Estimated by a model fitted to DFT

According to surrogate hybrid DFT (HSE06), a missing N atom adjacent to P substituting for N (VN–PN) in beta-silicon nitride has an association energy for P_N (q = 0) + V_N (q = +1) -> (P_N–V_N) (q = +1) (energy released on pairing) of 0.72 eV.

According to ML-hybrid DFT (HSE06), F substituting for Si adjacent to Al substituting for Si (FSi–AlSi) in 4H-silicon carbide has an association energy for Fermi energy at the valence band edge (energy released on pairing) of 1.36 eV.

According to estimated hybrid DFT (HSE06), interstitial O adjacent to Al substituting for Zr (Oᵢ–Al_Zr) in monoclinic zirconia has an association energy for Fermi energy at mid-gap (energy released on pairing) of 0.3 eV.

According to ML-hybrid DFT (HSE06), a zirconium divacancy (VZr–VZr) in zircon (ZrSiO₄) has an association energy for V_Zr (q = 0) + V_Zr (q = 0) -> (V_Zr–V_Zr) (q = 0) (energy released on pairing) of 1.85 eV.

At the estimated hybrid DFT (HSE06) level, Cu substituting for Ga adjacent to Al substituting for Ga (CuGa–AlGa) in GaAs (gallium arsenide) shows an association energy for Fermi energy at mid-gap (energy released on pairing) of 0 eV.

According to ML-hybrid DFT (HSE06), Sr substituting for Ga adjacent to Ge substituting for Ga (SrGa–GeGa) in GaN (gallium nitride) (remark: shallow levels aren't counted) has a transition level ε(0/1+) measured from the VBM of 0.36 eV.

According to ML-DFT (r2SCAN), vacancy-mediated Hf diffusion on the Ga sublattice in GaP (gallium phosphide) (2- charge state) has a migration barrier of 2.21 eV.

According to surrogate hybrid DFT (HSE06), Sb substituting for Si adjacent to P substituting for Si (SbSi–PSi) in sinoite (disilicon dinitride oxide) has an association energy for P_Si (q = -3) + Sb_Si (q = -1) -> (P_Si–Sb_Si) (q = -4) (energy released on pairing) of -0.46 eV.

According to ML-predicted hybrid DFT (HSE06), P on O's site next to Si on Al's site in α-Al2O3 (R-3c) has an association energy for P_O (q = +3) + Si_Al (q = +1) -> (P_O–Si_Al) (q = +4) (energy released on pairing) of -0.56 eV.

According to surrogate hybrid DFT (HSE06), a missing O atom adjacent to La substituting for Ti (VO–LaTi) in anatase (titanium dioxide) has an association energy for Fermi level at the host's own trapped hole's level (energy released on pairing) of -0.32 eV.

According to ML-predicted hybrid DFT (HSE06), F in an interstitial position adjacent to La substituting for Mg (Fᵢ–La_Mg) in MgO (magnesium oxide) has an association energy for Fermi energy at the conduction band edge (energy released on pairing) of 0.88 eV.

At the ML-hybrid DFT (HSE06) level, interstitial O adjacent to Ni substituting for Y (Oᵢ–Ni_Y) in cubic yttrium oxide (remark: shallow levels aren't counted) shows a transition level ε(5-/4-) measured from the VBM of 5.6 eV.

According to ML-estimated hybrid DFT (HSE06), Ni in an interstitial position adjacent to Ca substituting for Hf (Niᵢ–Ca_Hf) in HfO₂ (hafnium oxide) (Pca2₁, no. 29) has an association energy for Ca_Hf (q = -2) + Niᵢ (q = +1) -> (Ca_Hf–Niᵢ) (q = -1) (energy released on pairing) of 0.78 eV.

At the ML-estimated hybrid DFT (HSE06) level, Ge on Hf's site next to Re on Hf's site in HfZrO4 (Pc) (an ordered alloy) (remark: shallow levels aren't counted) shows a transition level ε(2+/3+) measured from the VBM of 2.53 eV.

According to ML-estimated hybrid DFT (HSE06), Ta substituting for In adjacent to N substituting for O (TaIn–NO) in c-indium oxide (remark: shallow levels aren't counted) has a transition level ε(3+/5+) measured from the VBM of 0.65 eV.

At the ML-estimated hybrid DFT (HSE06) level, F in an interstitial position adjacent to Ru at a substitutional site (Fᵢ–Ru_Si) in Si (silicon) shows an association energy for Ru_Si (q = +1) + Fᵢ (q = -1) -> (Ru_Si–Fᵢ) (q = 0) (energy released on pairing) of 1.2 eV.

According to estimated hybrid DFT (HSE06), a missing O atom adjacent to Fe substituting for Ge (VO–FeGe) in alpha-quartz germanium dioxide has an association energy for Fe_Ge (q = 0) + V_O (q = +2) -> (Fe_Ge–V_O) (q = +2) (energy released on pairing) of 0.86 eV.

According to surrogate hybrid DFT (HSE06), a missing Sn atom adjacent to B substituting for Sn (VSn–BSn) in tetragonal rutile tin dioxide has an association energy for neutral pair from neutral constituents (energy released on pairing) of 1.62 eV.

According to ML-estimated DFT (r2SCAN), vacancy-mediated F diffusion on the Te sublattice in ZnTe (zinc telluride) (1+ charge state) has a migration barrier of 1.91 eV.

At the ML-estimated hybrid DFT (HSE06) level, Zr substituting for Al adjacent to antisite Al on the O sublattice (ZrAl–AlO) in rhombohedral lanthanum aluminate (R-3c, no. 167) shows an association energy for Al_O (q = -1) + Zr_Al (q = +1) -> (Al_O–Zr_Al) (q = 0) (energy released on pairing) of 0.56 eV.

At the ML-predicted hybrid DFT (HSE06) level, Hf migration by the interstitial mechanism in ZnS (F-43m) (zinc-blende, charge 0) shows a migration barrier of 1.21 eV.

At the ML-hybrid DFT (HSE06) level, Nb on Mo's site next to Ta on Mo's site in 2H-MoS2 (P63/mmc) shows an association energy for Nb_Mo (q = -1) + Ta_Mo (q = -1) -> (Nb_Mo–Ta_Mo) (q = -2) (energy released on pairing) of -0.58 eV.

At the surrogate hybrid DFT (HSE06) level, Cu in an interstitial position adjacent to B substituting for Si (Cuᵢ–B_Si) in low quartz (silica) (remark: shallow levels aren't counted) shows a transition level ε(0/1+) measured from the VBM of 2.74 eV.

At the surrogate hybrid DFT (HSE06) level, Ni on Al's site next to interstitial H in wurtzite AlN (P63mc) shows an association energy for Ni_Al (q = -1) + Hᵢ (q = -1) -> (Ni_Al–Hᵢ) (q = -2) (energy released on pairing) of -0.1 eV.